Please note that all values here are machine-learned estimates of the indicated method's results, not actual calculations or measurements. Some random noise has been added.

The ML-predicted DFT-r2SCAN data give the segregation energy (best interface site versus semiconductor bulk, negative values favour pile-up) for a single P atom replacing Ge at the junction of Zr₃Si₂ and Ge(111) (remark: an idealized interface) as -2.1 eV.
Based on ML-predicted DFT-HSE06, the E_b for neutral pair from neutral constituents (isolated defects minus complex) for N on Ge's site next to Ta on Ge's site in diamond-cubic Ge (Fd-3m) is estimated at 2.30 eV.
This section concerns a single O interstitial at the interface of TiAl₂ on Si(110) (remark: an idealized interface), whose interface segregation energy (referenced to the dopant inside the semiconductor, negative if the best interface site attracts it) in ML-predicted DFT-r2SCAN is about -1.5 eV.
The binding energy (positive if they attract) (between neutral defects) obtained with ML-predicted DFT-HSE06 for a N substitutional adjacent to a Ru interstitial in diamond cubic Si (#227) is 1.9 eV.
Result for the Hf(0001)/baddeleyite-structured HfO₂(111) interface after the addition of 11.0 H atoms per square nanometre (remark: this method failed a lab check: a work of adhesion's change between two substrates), ML-predicted r2SCAN+rVV10 level, interfacial work of separation (both surfaces relaxed, impurity retained by the one that binds it more strongly): 1.4 J/m2.
Applied to TiN(001) on VB(111) with O at 0.38 monolayer coverage between them (remark: not checked against measurements), ML-predicted DFT-r2SCAN gives the relaxed film-substrate work of separation as 0.6 J/m2.
This section concerns Ru(0001)/MoO₂(010) with 1/2 ML of Cl between film and substrate (remark: this method has passed no lab check, and failed one on pairs that react), whose relaxed separation energy per unit area in ML-predicted r2SCAN+rVV10 is 0.62 J/m2.
With the ML-predicted DFT-r2SCAN functional, the segregation energy (best interface site versus semiconductor bulk, negative values favour pile-up) for an extra Zn atom between lattice sites at the interface that Ge(110) forms with Ni₂Ge (remark: an idealized interface) works out to -2.4 eV.
ML-predicted r2SCAN+rVV10 predicts the relaxed work of separation (cost per unit area of detaching the film, with the impurity on the more favourable face) for a layer of In(101) on a substrate of Ni₂Si(210) with an amount of N equivalent to 1.25 ML sandwiched between them (remark: this method has passed no lab check, and failed one on pairs that react) to be 0.94 J/m2.
Result for an interface holding 2/3 ML of S between Co(0001) and β-gallia-structured Ga₂O₃(100) (remark: this method failed a lab check: a work of adhesion's change between two substrates), ML-predicted r2SCAN+rVV10 level, relaxed work of adhesion: 0.4 J/m2.
For reference, the ML-predicted DFT-HSE06 binding energy (positive if they attract) (between neutral defects) for a W–Fe defect pair (W<sub>Si</sub>–Fe<sub>Si</sub>) in zincblende Si<sub>0.5</sub>Ge<sub>0.5</sub> (an ordered alloy) is 0.30 eV.
The entry for Pd(111) on tetragonal zirconia-structured ZrO₂(001) with B at an areal density of 7.7 nm^-2 between them (remark: not checked against measurements) records the ML-predicted DFT-r2SCAN film-substrate work of separation (including relaxation, with the impurity remaining on the surface where it is more stable) as about 1.39 J/m2.
